Surrogate-model predictions for materials that may not exist

ML-r2SCAN meta-GGA run on Ti2CoAl3 (space group P-4m2) finished: imaginary part of the interband dielectric function at 1.5 eV = 28
ML-r2SCAN meta-GGA run on LaIrZn4Si2 (space group P4/mmm) finished: imaginary part of the interband dielectric function at 1.5 eV = 24
ML-r2SCAN meta-GGA run on intermetallic Sc₅AuGa₂ (space group No. 55) finished: imaginary part of the interband dielectric function at 1.5 eV = 25
ML-r2SCAN meta-GGA run on Hf5Ta2Ir2Ru2Pt2 (space group P-1) finished: imaginary part of the interband dielectric function at 1.5 eV = 27